Approximate values from a learned model (not first-principles results).

When non-crystalline selenium-sulfur (81 at.% Se and 19 at.% S) is calculated with ML-HSE (remark: a learned potential made the glass), the estimated energy gap excluding band tails is 2.37 eV.